Q: What does ML-DFT (r2SCAN) give for Mn3 Sn1 (I4/mmm, #139)?
A: The absorption of a small sphere in water (700 to 1350 nm) is 5.28 μm²/μm³.

Q: What does ML-DFT (r2SCAN) give for RuCu5Co4 (C2/m)?
A: The absorption of a small sphere in water (700 to 1350 nm) is 3.35 μm²/μm³.

Q: What does ML-DFT (r2SCAN) give for Al3 Mn1 Ti6 Y2 Zn6 (P63mc, #186)?
A: The absorption of a small sphere in water (700 to 1350 nm) is 4.84 μm²/μm³.

Q: What does ML-DFT (r2SCAN) give for La6 Ni1 Y1 (I4/mmm, #139)?
A: The absorption of a small sphere in water (700 to 1350 nm) is 3.88 μm²/μm³.

Q: What does ML-DFT (r2SCAN) give for Br1 I1 Si1 Sn16 (C2/m, #12)?
A: The absorption of a small sphere in water (700 to 1350 nm) is 2.66 μm²/μm³.

Task: estimate the ML-DFT (r2SCAN) result for AlCu3Ir (P21/c).
Answer: absorption of a small sphere in water (700 to 1350 nm) 4.56 μm²/μm³

Task: estimate the ML-DFT (r2SCAN) result for BaZnIn4 (P4mm).
Answer: absorption of a small sphere in water (700 to 1350 nm) 4.33 μm²/μm³

Task: estimate the ML-DFT (r2SCAN) result for Ag1 Pd5 Sb1 (P4/mmm, #123).
Answer: absorption of a small sphere in water (700 to 1350 nm) 5.60 μm²/μm³